Surrogate-model predictions

{"compound": "Pt (001)/Y-terminated YB₂ (0001) interface", "method": "ML-estimated r2SCAN+rVV10", "remark": "this method has passed no lab check, and failed one on pairs that react", "work of separation [J m-2]": 5.26}
{"compound": "Zr₃Ge (100) (P4₂/n) on top of WO₃ (001) (P4/nmm)", "method": "ML-estimated r2SCAN+rVV10", "remark": "this method failed a lab check: work of separation", "work of separation [J m-2]": 3.38}
{"compound": "Sn (100) (I4₁/amd) on top of CaHCl (001) (P4/nmm)", "method": "ML-estimated r2SCAN+rVV10", "remark": "this method failed a lab check: work of separation", "work of separation [J m-2]": 0.23}
{"compound": "Sc (0001)/quartz-structured GeO₂ (0001) interface", "method": "ML-estimated r2SCAN+rVV10", "remark": "this method failed a lab check: a work of adhesion's change between two substrates", "work of separation [J m-2]": 3.59}
{"compound": "YSi₂ (001) (I4₁/amd) on top of NdCd (100) (Pm3̄m)", "method": "ML-estimated r2SCAN+rVV10", "work of separation [J m-2]": 3.02}
{"compound": "HoTl (111) (Pm3̄m) on top of YAg (111) (Pm3̄m)", "method": "ML-estimated r2SCAN+rVV10", "work of separation [J m-2]": 2.62}
{"compound": "TaN (112̄0) (P6̄m2) on top of As (0001) (R3̄m)", "method": "ML-estimated r2SCAN+rVV10", "work of separation [J m-2]": 1.99}
{"compound": "Rh (100) (Fm3̄m) on top of Hf₅Al₃N (101̄0) (P6₃/mcm)", "method": "ML-estimated r2SCAN+rVV10", "work of separation [J m-2]": 5.82}
{"compound": "WSi₂ (001) (I4/mmm) on top of Sb₂Te (0001) (P3̄m1)", "method": "ML-estimated r2SCAN+rVV10", "work of separation [J m-2]": 0.97}
{"compound": "Mo (110) (Im3̄m) on top of Li₃As (0001) (P6₃/mmc)", "method": "ML-estimated r2SCAN+rVV10", "remark": "this method failed a lab check: work of separation", "work of separation [J m-2]": 1.54}
{"compound": "YSi₂ (101̄0) (P6/mmm) on top of Zn₂SnO₄ (001) (Imma) [spinel (100)]", "method": "ML-estimated r2SCAN+rVV10", "remark": "this method failed a lab check: work of separation", "work of separation [J m-2]": 1.54}
{"compound": "YCuS₂ (001) (Pnma) on top of CdBr₂ (0001) (P6₃mc) [4H polytype]", "method": "ML-estimated r2SCAN+rVV10", "work of separation [J m-2]": 0.21}
{"compound": "Fm-3m Co2FeAl(110) on Fm-3m NaCl(110)", "method": "ML-estimated r2SCAN+rVV10", "remark": "this method failed a lab check: work of separation", "work of separation [J m-2]": 0.59}
{"compound": "SrMg (110) (Pm3̄m) on top of ThSe₂ (100) (Pnma)", "method": "ML-estimated r2SCAN+rVV10", "remark": "this method failed a lab check: work of separation", "work of separation [J m-2]": 1.24}
{"compound": "PtSn₂ (111) (Fm3̄m) on top of TeO₂ (100) (P4₁2₁2)", "method": "ML-estimated r2SCAN+rVV10", "remark": "this method failed a lab check: work of separation", "work of separation [J m-2]": 0.7}
{"compound": "BiOBr (001) (P4/nmm) on top of LiF (100) (Fm3̄m)", "method": "ML-estimated r2SCAN+rVV10", "work of separation [J m-2]": 0.22}
{"compound": "La₂Pd₂O₅ (100) (P4₂/m) on top of Ca₂SnO₄ (010) (Pbam)", "method": "ML-estimated r2SCAN+rVV10", "work of separation [J m-2]": 1.84}
{"compound": "V₃B₂ (100) (P4/mbm) on top of Zr₂Ni (101) (I4/mcm)", "method": "ML-estimated r2SCAN+rVV10", "work of separation [J m-2]": 4.64}
{"compound": "P212121 BaSiO3(001) on I-42d AgGaTe2(110)", "method": "ML-estimated r2SCAN+rVV10", "work of separation [J m-2]": 0.42}
{"compound": "W (100) (Pm3̄n) on top of Lu₂Ti₂O₇ (100) (Fd3̄m)", "method": "ML-estimated r2SCAN+rVV10", "remark": "this method failed a lab check: work of separation", "work of separation [J m-2]": 2.02}
{"compound": "AlSb (111)B (F4̄3m) on top of CdSe (0001)B (P6₃mc)", "method": "ML-estimated r2SCAN+rVV10", "work of separation [J m-2]": 1.05}
{"compound": "TaS₂ (0001) (P6₃/mmc) on top of Ta₂B (001) (I4/mcm)", "method": "ML-estimated r2SCAN+rVV10", "work of separation [J m-2]": 2.78}
{"compound": "Mo₃Si (111) (Pm3̄n) on top of Au (100) (Fm3̄m)", "method": "ML-estimated r2SCAN+rVV10", "work of separation [J m-2]": 3.41}
{"compound": "Pd₂Si (0001) (P6̄2m) on top of Ni₅Ge₃ (110) (C2)", "method": "ML-estimated r2SCAN+rVV10", "work of separation [J m-2]": 3.23}